| Compound | Symmetry | System | Functional | Remark | Result |
|---|---|---|---|---|---|
| monoclinic ZrO2 | #14 | C_{O} defect | ML-HSE | further charges may be stable | (0/−) defect level above the top of the valence band 3.2 eV |
| orthorhombic CuKPO4 | #64 | - | ML-r²SCAN | - | K0 45 GPa |
| P-3m1 Sb2Te(0001) on P-3m1 La2O2Se(0001) | - | - | ML-r2SCAN+rVV10 with HSE06 band edges | this method failed a lab check | electron Schottky barrier 2.6 eV |
| monoclinic In2ZnTeSe3 | #10 | - | ML-r2SCAN+rVV10 | - | electron effective mass 0.15 m_e |
| amorphous Ba27Al26Si24In23 oxide | - | - | ML-r2SCAN+rVV10 | a learned potential made the glass | density (d) 4.4 g/cm^3 |
| trigonal CoGaMn2Zr9Hf3C10 | #164 | - | ML-r²SCAN | - | predicted band gap 0.0 eV |
| tetragonal tin (101)/antiperovskite Ti3InN (110) interface | - | - | ML-r2SCAN+rVV10 | this method failed a lab check | separation work 3.2 J/m2 |
| TiN(001) on B-ended AlB2(10−14) (aluminium diboride structure) | - | - | ML-r2SCAN+rVV10 | this method failed a lab check | ideal work of separation (W_sep) 1.7 J/m2 |
| trigonal GaRbKTe | #156 | - | ML-HSE | - | predicted band gap 0.0 eV |
| monoclinic CrMgLiF6 | #3 | - | ML-r2SCAN+U | - | K0 77 GPa |
| film of cubic cesium bromide (110) on cuprite cuprous oxide (111) | - | - | ML-r2SCAN+rVV10 with HSE06 band edges | - | band offset VBM(film) − VBM(substrate) -2.3 eV |
| β-In0.25Ga1.75O3/β-Al0.75Ga1.25O3 on β-Al0.25Ga1.75O3(001) | - | - | an ML model of a dielectric-dependent hybrid+SOC | this method failed a lab check | band offset CBM(second layer) − CBM(first layer) 0.8 eV |
| amorphous W–As–P–Se (6 at.% W, 19 at.% As, 3 at.% P and 72 at.% Se) | - | - | ML-r2SCAN with HSE06's shift | a learned potential made the glass; this method failed a lab check | predicted optical gap E_opt from Tauc extrapolation 1.5 eV |
| monoclinic Ag3Pd2La2 | #12 | - | ML-r²SCAN | - | shear modulus 24 GPa |
| monoclinic ordered BeMo0.25W0.75S4 | #13 | beryllium vacancy (V_{Be}) diffusion, ion charge: 2, path: the easiest | ML-r2SCAN on a learned potential's paths | - | Em 1.5 eV |
| amorphous Co–La–B (53 at.% Co, 16 at.% La and 31 at.% B) | - | - | ML-r²SCAN | a learned potential made the glass; the modulus is about 15% above a fully relaxed glass's | Young's modulus E 110 GPa |
| monoclinic IrAgS2 | #11 | - | ML-r²SCAN | - | E_form -0.4 eV/atom |
| hexagonal aluminum diboride (10-11) deposited on tetragonal cadmium germanium arsenide (100) | - | - | ML-r2SCAN+rVV10 with HSE06 band edges | this method failed a lab check | electron Schottky barrier 0.1 eV |
| orthorhombic Y3GeS2 | #71 | (001) face | ML-r²SCAN | - | work function φ 2.4 eV |
| monoclinic Ga3Ba3Si2 | #8 | - | ML-r²SCAN | - | predicted band gap 0.0 eV |
| trigonal Hf2YKTe2O12 | #147 | - | ML-HSE | - | ion-clamped dielectric constant 3.1 |
| amorphous ErScO3 on 4H-SiC | - | - | ML-r2SCAN with hybrid band edges | a learned potential made the glass; this method failed a lab check; 4f levels left out | conduction band offset (insulator relative to the semiconductor) 0.3 eV |
| orthorhombic InAg2SbO6 | #20 | - | ML-r2SCAN+rVV10 | - | E_form -1.0 eV/atom |
| film of orthorhombic calcium zirconate (010) on rhombohedral RbErS2 (10-14) | - | - | ML-r2SCAN+rVV10 with HSE06 band edges | 4f levels left out | band offset VBM(film) − VBM(substrate) -2.0 eV |
| SrCaH4 | Pnma | (112) surface | ML-r²SCAN | - | IP 5.0 eV |
| amorphous Sc–Fe–Co–Nb (41 at.% Sc, 24 at.% Fe, 23 at.% Co and 12 at.% Nb) | - | - | ML-r²SCAN | a learned potential made the glass | formation energy 0.0 eV/atom |
| amorphous Zr–W–B (51 at.% Zr, 20 at.% W and 29 at.% B) | - | - | ML-r²SCAN | a learned potential made the glass | density (d) 8.6 g/cm^3 |
| monoclinic LaGeO2N | #15 | - | ML-r²SCAN | - | ion-clamped dielectric constant 4.2 |
| orthorhombic AgYBaTe2Se | #63 | - | ML-r2SCAN+rVV10 | - | K0 46 GPa |
| orthorhombic Y2Al2Li3 | #71 | Al–Y antisite pair, charge: 0 | ML-r²SCAN | - | formation energy of a close antisite pair 1.9 eV |
| monoclinic MgBiCa2O6 | #14 | - | ML-HSE | - | predicted band gap 0.0 eV |
| orthorhombic SnHfO4 | #65 | - | ML-r2SCAN+U | - | E_form -2.9 eV/atom |